ML-DFT (r2SCAN) gives Hf₃IrAu₂Al₃ (P-62m) a Pugh's ratio B/G of 2.06.
ML-DFT (r2SCAN) gives SrNi₉P₅ (P6₃/mmc) a Q_LSP (−ε′/ε″) at 633 nm of 0.05.